# ML estimates for real and hypothetical materials

Within ML-r²SCAN+rVV10, monolayer MoSi2N4 on CoSi2(110) is found to have an energy per unit area to separate the interface into unrelaxed slabs of 0.34 J/m^2.
I-4 Cu2ZnSnSe4(100) on Fm-3m Pt(100), fit 3 was studied in ML-r²SCAN+rVV10 (remark: this method failed a lab check), where its separation work equals 2.74 J/m^2.
Within ML-r2SCAN, the (10-11) surface of ScGaO3 in R-3c is found to have an E_vac − E_VBM of 6.87 eV.
The neutral silver vacancy in AgAsPt2Se6 in #162 (μ_Ag at the Ag-rich limit) was studied in ML-r²SCAN+rVV10, where its E_f equals 0.41 eV.
Within ML-HSE06, Al on Ti's site in Ca2TiSnSi2O10 in P-1 (remark: further charges may be stable) is found to have a transition level ε(-/0) measured from the VBM of 1.29 eV.
Within ML-r2SCAN, Os2AlSi in Fm-3m is found to have a plasma frequency of 7.37 eV.
Within ML-r2SCAN, crystalline AuIr/a-ZrO2 (remark: a learned potential made the glass; this method failed a lab check) is found to have an effective work function of 5.03 eV.
the MgAu/AlAs(110) interface was studied in ML-r2SCAN, where its interfacial energy per unit area (γ_int) equals 0.76 J/m^2.
Within ML-r²SCAN with HSE06 band edges, an arsenic-on-aluminum antisite in Al2As4Ca3 in #15 (growth conditions giving the lowest defect formation energy) (remark: further charges may be stable) is found to have a defect formation energy E^f for a mid-gap Fermi level of 1.18 eV.
the GaAs/In0.5Ga0.5Sb heterojunction, pseudomorphic on In0.5Al0.5As0.3125P0.6875(110) was studied in ML-HSE06 + spin-orbit coupling (remark: this method failed a lab check), where its conduction band offset ΔEc (positive if lower in GaAs) equals 0.01 eV.
AlCu2RhSc4 in #166 was studied in ML-r2SCAN, where its predicted bandgap equals 0.00 eV.
Within ML-r²SCAN with HSE06 band edges, the TiB/CdTe(001) interface (remark: this method failed a lab check) is found to have a Schottky barrier to the conduction band of 0.43 eV.
KBaVS4 in P21/m was studied in ML-r²SCAN+rVV10, where its hole effective mass mh* equals 1.32 m_0.
Within ML-r²SCAN+rVV10 with HSE06 band edges, the Bi(0001)/YTaO4(001) interface, fit 2 (remark: this method failed a lab check) is found to have a Schottky barrier to the conduction band of 1.18 eV.
Within ML-r²SCAN with HSE06's shift, a-Ta0.61Pb0.39O1.92 (remark: a learned potential made the glass; this method failed a lab check) is found to have a predicted optical gap E_opt from Tauc extrapolation of 4.11 eV.
Within ML-r²SCAN with hybrid band edges, the a-Si0.8B0.2O1.38N0.35/4H-SiC insulator-semiconductor interface (remark: a learned potential made the glass; this method failed a lab check) is found to have a CBO (Si0.8B0.2O1.38N0.35 relative to 4H-SiC) of 2.97 eV.
Gold vacancy diffusion in AgAuBaCa in #38 (path: the easiest) was studied in ML-r²SCAN on a learned potential's paths, where its migration energy equals 1.12 eV.
crystalline RuZr/a-HfSiO4, interfacial oxygen 2 nm⁻² was studied in ML-r2SCAN (remark: a learned potential made the glass), where its work per unit area to separate the interface without relaxation equals 2.63 J/m^2.
the β-Co(100)/CuInS2(110) interface was studied in ML-r²SCAN+rVV10 with HSE06 band edges (remark: this method failed a lab check), where its Schottky barrier to the conduction band equals 0.06 eV.
the ScGa/In2AsP(001) interface was studied in ML-r²SCAN with HSE06 band edges (remark: this method failed a lab check), where its Schottky barrier to the conduction band equals -0.23 eV.
Within ML-r2SCAN, Pb3La/a-Al2O3 (remark: a learned potential made the glass; this method failed a lab check) is found to have an effective work function of 3.64 eV.
B2Mn2Si in #65 was studied in ML-r2SCAN, where its shear modulus μ equals 125 GPa.
CaNb2O9Sr3 in #14 was studied in ML-r2SCAN, where its ΔHf equals -3.26 eV atom⁻¹.
The hydrogen interstitial in Ba4O10Ti3 in #42 was studied in an ML model of the study of a defect (r²SCAN, against HSE06's band edges, with one trapped carrier's self-interaction removed) (remark: further charges may be stable), where its E_form (mid-gap Fermi level, growth conditions favoring the defect) equals 0.35 eV.
Within ML-r²SCAN+rVV10 with HSE06 band edges, Li2Se(111)/Th2N2Te(101), fit 2 is found to have a valence band offset ΔEv (positive if lower in Th2N2Te) of -1.26 eV.
Within ML-r2SCAN, the YS/GaN(000-1) interface is found to have an interfacial energy per unit area (γ_int) of 0.70 J/m^2.
Within ML-r2SCAN, Cu3MgSc4 in #229 is found to have a ΔHf of -0.15 eV atom⁻¹.
Within ML-r2SCAN, a neutral Mg vacancy in Sr6Mg3Zn2Ir4 in P21/m (Mg-rich) is found to have an E_f of 1.47 eV.
Within ML-HSE06, BaFeGaO4 in #36 is found to have a high-frequency dielectric constant of 3.46.
Al2Lu2MgO6 in #2 (temp. 300 K) was studied in ML-r2SCAN, where its kL (no isotope scattering) equals 7.2 W/m·K.
As3Sc3Sr in #123 was studied in ML-r²SCAN+rVV10, where its bulk modulus K equals 61 GPa.
Within ML-r2SCAN, Sr2Y12HoCu3O9 in Cmmm is found to have a plasma frequency of 2.36 eV.